Output of a DFT surrogate for known or invented materials.

With ML-r2SCAN, we obtain for Zr7Sc10Sn9Pd4 (space group P4/mmm) an interband ε2 (5 eV) of 9.9.